These calculated values have been blurred a little, so none is exact

We ran approximate DFT (r2SCAN) on the Si–vacancy pair moving on the Al sublattice in wurtzite AlN (P63mc) (charge state -2) and found that its migration energy in the (0 0 1) plane is 3.11 eV.
We ran approximate DFT (r2SCAN) on the La–vacancy pair moving on the Zr sublattice in tetragonal ZrO2 (P42/nmc) (charge state -5) (remark: r2SCAN's barrier changed by -3.96 eV from the smaller supercell to the larger, so it may not be converged in the cell's size; With this defect the whole of the smaller supercell can distort from the tetragonal structure, and fall in r2SCAN by 1.0 eV; The lowest form's or the saddle's largest moves, in the smaller cell and then in HSE06, add up to over 0.8 Å, so HSE06's value is less sure) and found that its energy barrier for three-dimensional migration is 3.79 eV.
We ran approximate DFT (r2SCAN) on W_i migration in zinc blende GaP (F-43m) (charge state 0) (remark: If the spin changes on the way, to 2 unpaired electrons, the barrier in r2SCAN in the smaller cell could be as low as 2.00 eV; If the spin changes on the way, to 4 unpaired electrons, the barrier in r2SCAN could be as low as 1.76 eV; If the spin changes on the way, to 4 unpaired electrons, the barrier in HSE06 could be as low as 1.84 eV) and found that its energy barrier for three-dimensional migration is 2.27 eV.
When Li migration by the interstitial mechanism in ZnSe (F-43m) (zinc-blende, charge +1) is calculated with approximate DFT (r2SCAN), the energy barrier for three-dimensional migration is 0.47 eV.
When Co migration by the interstitial mechanism in Cu2O (Pn-3m) (cuprite, charge +1, unpaired electrons: 2) is calculated with approximate DFT (r2SCAN) (remark: The search reached its limit of time before it had tried every likely hop, so a lower path is likelier than usual), the energy barrier for three-dimensional migration is 0.83 eV.